HoMg (111) (Pm-3m) on a Mg3P2O8 (011) (P2_1/c) substrate
functional: ML-r2SCAN+rVV10 with HSE06 band edges
remark: this method failed a lab check; 4f levels left out
electron barrier: 1.61 eV

Ti (10-11) contact to single-layer ZrSe2
functional: ML-r2SCAN+rVV10 with HSE06 band edges
remark: this method failed a lab check
electron barrier: 0.41 eV

Al6In5ScO18 [Cm], at 300 K
functional: ML-r2SCAN
isotopically pure lattice thermal conductivity: 10.0 W/(m K)

Ca5Ge3 [I4/mcm]
functional: ML-r2SCAN+rVV10
estimated band gap: 0.00 eV

a-Li0.47Ta0.36Sr0.17O1.305
functional: ML-r2SCAN
remark: a learned potential made the glass
static dielectric constant: 13.7

Be3MgTe4 [P-43m], (100) slab, from the bulk band edges
functional: ML-HSE06
ionization potential: 5.86 eV

PuLiCsS3 [Cmcm], neutral v_Li, Li-rich
functional: ML-r2SCAN+rVV10
formation energy: 3.54 eV

Cu6Eu3As3P [P-1]
functional: ML-r2SCAN
estimated band gap: 0.00 eV

Si (001) covered by ErAs
functional: ML-r2SCAN with HSE06 band edges
remark: this method failed a lab check; 4f levels left out
electron barrier: 0.31 eV

junction between Ge and Al0.625Ga0.375As0.6875P0.3125, pseudomorphic on GaAs(001)
functional: ML-HSE06 + spin-orbit coupling
remark: this method failed a lab check
electron barrier from the first layer into the second: 0.05 eV

Pbcn W2C(010) on I4/mmm SnF4(001)
functional: ML-r2SCAN+rVV10 with HSE06 band edges
remark: this method failed a lab check
electron barrier: 0.16 eV

Cs2NaTlBr6 [Fm-3m]
functional: ML-r2SCAN+rVV10
mean electron effective mass: 0.35 electron masses

single-layer WS2 with a BeSiO3 overlayer
functional: ML-r2SCAN with hybrid band edges
remark: a learned potential made the glass; this method failed a lab check
electron barrier: 2.78 eV

Pa2LiKS5 [I4/mcm]
functional: ML-r2SCAN
bulk modulus: 60 GPa

VSb4O12 [P1]
functional: ML-HSE06
electronic permittivity: 4.30

Cd2K4GeSb2H6 [C2]
functional: ML-r2SCAN+rVV10
mean electron effective mass: 0.33 electron masses

amorphous Y70Hf17Sr13 oxide
functional: ML-r2SCAN+rVV10
remark: a learned potential made the glass
formation energy: -3.72 eV/atom

amorphous SiO2/HfO2 gate stack with 10.9×10¹⁴ cations/cm² in its PoO_x dipole layer
functional: ML-r2SCAN
remark: a learned potential made the glass; this method failed a lab check; the HfO2 is largely crystalline
threshold shift: -0.844 V

Dy2PdGeO6 [C2/c]
functional: ML-r2SCAN
shear modulus: 62 GPa

WPdAlSr4N7 [R3m]
functional: ML-r2SCAN
estimated band gap: 0.90 eV

amorphous HoNO4 on GaSb
functional: ML-r2SCAN with hybrid band edges
remark: a learned potential made the glass; this method failed a lab check; 4f levels left out
electron barrier: 1.83 eV

TiLiKF5 [P4/nmm], (112) slab, from the bulk band edges
functional: ML-r2SCAN+U
ionization potential: 4.71 eV

AlCaC2 [P-31m]
functional: ML-r2SCAN
mean linear thermal expansion at 300 K: 8.7 ppm/K

Mg6SeS5 [C2/m], Rh on Mg's site
functional: ML-HSE06
remark: further charges may be stable
transition level above valence band (+1/0): 1.04 eV